These calculated values have been blurred a little, so none is exact.

The approximate r2SCAN+rVV10 with HSE06 band edges number for the Ec(Mo0.25W0.75Se2) - Ec(WTeS) of a Mo0.25W0.75Se2/WTeS heterobilayer is 1.19 eV.
In the approximate r2SCAN+rVV10 with HSE06 band edges description of an YOBr/GeBi2Te4 heterobilayer, the Ec(YOBr) - Ec(GeBi2Te4) is about 2.59 eV.
The Ec(CaI2) - Ec(phosphorene) that approximate r2SCAN+rVV10 with HSE06 band edges assigns to CaI2 on phosphorene is 1.32 eV.
Q: What is the approximate r2SCAN+rVV10 with HSE06 band edges Ec(BiOCl) - Ec(HfNCl) for a BiOCl/HfNCl heterobilayer? A: -0.9 eV.
For a WTeSe/ZrSeS heterobilayer, the Ec(WTeSe) - Ec(ZrSeS) expected from approximate r2SCAN+rVV10 with HSE06 band edges is about 0.80 eV.
For reference, the approximate r2SCAN+rVV10 with HSE06 band edges Ec(LaOBr) - Ec(GeI2) for a LaOBr/GeI2 heterobilayer is about 0.71 eV.
